Properties predicted by machine learning for materials that may not exist (not calculations):

cubic Si (100) with a cubic RbBr (110) overlayer was studied in ML-r2SCAN+rVV10 with HSE06 band edges, where its VBO (RbBr − Si) equals -3.31 eV.